Surrogate-model predictions for materials that may not exist (not first-principles results)

O24PSi5YZr5 (C222, No. 21), Mg incorporated on the Si sublattice by ML-hybrid DFT (HSE06) (remark: further charges may be stable) -> (0/-1) thermodynamic transition level above the valence band edge 1.04 eV
O3Sb2 (Fdd2, No. 43), Sb vacancy by ML-r²SCAN with HSE06 band edges (remark: further charges may be stable) -> (0/-1) thermodynamic transition level above the valence band edge 0.97 eV
GaN (P42/mnm, No. 136), S incorporated on the N sublattice by ML-hybrid DFT (HSE06) (remark: further charges may be stable) -> (0/-1) thermodynamic transition level above the valence band edge 3.39 eV
AgInMg2Te4 (I-42m, No. 121), Ag vacancy by ML-r²SCAN+rVV10 with HSE06 band edges (remark: further charges may be stable) -> (0/-1) thermodynamic transition level above the valence band edge 0.17 eV
Ba2TiO4 (P21/c), Al on Ti's site by ML-r²SCAN with HSE06 band edges (remark: further charges may be stable) -> (0/-1) thermodynamic transition level above the valence band edge 1.35 eV
As2BaIn2 (R-3m, No. 166), Sn incorporated on the As sublattice by ML-r²SCAN with HSE06 band edges (remark: further charges may be stable) -> (0/-1) thermodynamic transition level above the valence band edge 0.00 eV
CsErCdTe3 (Cmcm), Ag on Er's site by ML-r²SCAN+rVV10 with HSE06 band edges (remark: further charges may be stable; 4f levels left out) -> (0/-1) thermodynamic transition level above the valence band edge 0.35 eV
NO2ScZn2 (Cmc21, No. 36), C incorporated on the N sublattice by ML-r²SCAN with HSE06 band edges (remark: further charges may be stable) -> (0/-1) thermodynamic transition level above the valence band edge 2.02 eV
Ba3O9Sc4 (R-3m, No. 166), Mg incorporated on the Sc sublattice by ML-r²SCAN with HSE06 band edges (remark: further charges may be stable) -> (0/-1) thermodynamic transition level above the valence band edge 0.77 eV
MnMoS4 (Amm2, No. 38), Nb incorporated on the Mn sublattice by ML-r²SCAN+rVV10 with HSE06 band edges (remark: further charges may be stable) -> (0/-1) thermodynamic transition level above the valence band edge 0.84 eV
FO3PSn (P21/c, No. 14), Li incorporated on the Sn sublattice by ML-hybrid DFT (HSE06) (remark: further charges may be stable) -> (0/-1) thermodynamic transition level above the valence band edge 0.83 eV
B9Rb4Se9 (P-1, No. 2), Rb vacancy by ML-hybrid DFT (HSE06) (remark: further charges may be stable) -> (0/-1) thermodynamic transition level above the valence band edge 0.46 eV
Cu3NbS2Se2 (Cmm2, No. 35), H in an interstitial position by ML-r²SCAN with HSE06 band edges (remark: further charges may be stable) -> (0/-1) thermodynamic transition level above the valence band edge 1.68 eV
CuInSiS4 (I-4), O on S's site by ML-DD-RSH-CAM (remark: further charges may be stable) -> (0/-1) thermodynamic transition level above the valence band edge 3.47 eV
GeHf3O8 (P-43m, No. 215), Tb incorporated on the Hf sublattice by ML-r²SCAN with HSE06 band edges (remark: further charges may be stable; 4f levels left out) -> (0/-1) thermodynamic transition level above the valence band edge 0.76 eV
In2AsP (R3m), Zn on In's site by ML-r²SCAN+rVV10 with HSE06 band edges (remark: further charges may be stable) -> (0/-1) thermodynamic transition level above the valence band edge 0.01 eV
I2Zr (P21/m, No. 11), Te incorporated on the I sublattice by ML-r²SCAN+rVV10 with HSE06 band edges (remark: further charges may be stable) -> (0/-1) thermodynamic transition level above the valence band edge 0.45 eV
GaNaSe3Zn (Cm, No. 8), P incorporated on the Se sublattice by ML-hybrid DFT (HSE06) (remark: further charges may be stable) -> (0/-1) thermodynamic transition level above the valence band edge 0.58 eV
Ba2LaO6V (P212121, No. 19), N incorporated on the O sublattice by ML-DD-RSH-CAM (remark: further charges may be stable) -> (0/-1) thermodynamic transition level above the valence band edge 2.72 eV
PbSnTe2 (R-3m, No. 166), Pb vacancy by ML-r²SCAN+rVV10 with HSE06 band edges (remark: further charges may be stable) -> (0/-1) thermodynamic transition level above the valence band edge 0.00 eV
CaCuSe3Y (P21/m, No. 11), Sb incorporated on the Y sublattice by ML-hybrid DFT (HSE06) (remark: further charges may be stable) -> (0/-1) thermodynamic transition level above the valence band edge 1.18 eV
Cu2S2SiTe2Zn (C2, No. 5), As incorporated on the Si sublattice by ML-r²SCAN with HSE06 band edges (remark: further charges may be stable) -> (0/-1) thermodynamic transition level above the valence band edge 0.98 eV
AsGeSe (Pnna, No. 52), Ge vacancy by ML-hybrid DFT (HSE06) (remark: further charges may be stable) -> (0/-1) thermodynamic transition level above the valence band edge 1.06 eV
MoTe2 (R3m, No. 160), Nb incorporated on the Mo sublattice by ML-r²SCAN+rVV10 with HSE06 band edges (remark: further charges may be stable) -> (0/-1) thermodynamic transition level above the valence band edge 0.08 eV
As2Zn (P43212, No. 96), C incorporated on the As sublattice by ML-r²SCAN with HSE06 band edges (remark: further charges may be stable) -> (0/-1) thermodynamic transition level above the valence band edge 0.16 eV
polar orthorhombic HfO2 (Pca21, No. 29), Nb incorporated on the Hf sublattice by ML-r²SCAN with HSE06 band edges (remark: further charges may be stable) -> (0/-1) thermodynamic transition level above the valence band edge 4.23 eV
Mg2N4PSc (Pmn21, No. 31), N vacancy by ML-hybrid DFT (HSE06) (remark: further charges may be stable) -> (0/-1) thermodynamic transition level above the valence band edge 3.26 eV
Y4Pb3S9O3 (P2), Y on Pb's site by ML-r²SCAN with HSE06 band edges (remark: further charges may be stable) -> (0/-1) thermodynamic transition level above the valence band edge 1.44 eV
N8O6P6Sr3 (P-3, No. 147), C incorporated on the N sublattice by ML-r²SCAN with HSE06 band edges (remark: further charges may be stable) -> (0/-1) thermodynamic transition level above the valence band edge 1.48 eV
MgZn3O4 (Pmn21), C on O's site by ML-r²SCAN with HSE06 band edges (remark: further charges may be stable) -> (0/-1) thermodynamic transition level above the valence band edge 2.68 eV
H3I3N2 (P21/m, No. 11), Co incorporated on the H sublattice by ML-r²SCAN with HSE06 band edges (remark: further charges may be stable) -> (0/-1) thermodynamic transition level above the valence band edge 1.09 eV
GaTe (P63/mmc, No. 194), Sb incorporated on the Te sublattice by ML-r²SCAN+rVV10 with HSE06 band edges (remark: further charges may be stable) -> (0/-1) thermodynamic transition level above the valence band edge 0.01 eV